Machine-learning estimates, not calculations

According to estimated r2SCAN+rVV10, a CsCl-type HoMg(100)/rhombohedral LaAlO$_3$(01$\bar{1}$2) stack (remark: this method failed a lab check: work of separation) has a W$_{sep}$ of 2.2 J/m^2.
According to estimated r2SCAN+rVV10, Pm-3m VTc(100) on Fm-3m Au(111) has a W$_{sep}$ of 3.8 J/m^2.
At the estimated r2SCAN+rVV10 level, the O-ended PdCoO$_2$(0001) (delafossite type)/Ti(0001) interface (remark: this method has passed no lab check, and failed one on pairs that react) shows a W$_{sep}$ of 6.9 J/m^2.
According to estimated r2SCAN+rVV10, a monoclinic Ni$_3$Sn$_4$(100)/rhombohedral Al$_2$O$_3$(11$\bar{2}$3) stack (remark: this method failed a lab check: work of separation) has a W$_{sep}$ of 1.5 J/m^2.
According to estimated r2SCAN+rVV10, a tetragonal TaO$_2$(100)/rhombohedral Sb$_2$Te$_3$(0001) stack (remark: this method failed a lab check: work of separation) has a W$_{sep}$ of 0.3 J/m^2.
According to estimated r2SCAN+rVV10, the HfSi$_2$(101) (C49 type)/Ca(001) interface (remark: this method has passed no lab check, and failed one on pairs that react) has a W$_{sep}$ of 1.9 J/m^2.
According to estimated r2SCAN+rVV10, Pm-3n Nb3Ge(100) on I-42d SiO2(110) (remark: this method failed a lab check: work of separation) has a W$_{sep}$ of 3.3 J/m^2.
According to estimated r2SCAN+rVV10, a cubic Ir(100)/trigonal Te(10$\bar{1}$0) stack (remark: this method failed a lab check: work of separation) has a W$_{sep}$ of 2.8 J/m^2.
According to estimated r2SCAN+rVV10, a tetragonal Hf$_2$Si(101)/tetragonal PrOI(001) stack (remark: this method failed a lab check: work of separation) has a W$_{sep}$ of 0.5 J/m^2.
At the estimated r2SCAN+rVV10 level, a rhombohedral RbSmO$_2$(0001)/tetragonal PtS(100) stack shows a W$_{sep}$ of 0.9 J/m^2.
At the estimated r2SCAN+rVV10 level, the SnO2-ended BaSnO$_3$(001) (cubic perovskite type)/Cd(0001) interface (remark: this method failed a lab check: a work of adhesion's change between two substrates) shows a W$_{sep}$ of 1 J/m^2.
At the estimated r2SCAN+rVV10 level, a hexagonal Ru(10$\bar{1}$1)/cubic Mo$_3$Si(100) stack shows a W$_{sep}$ of 5.5 J/m^2.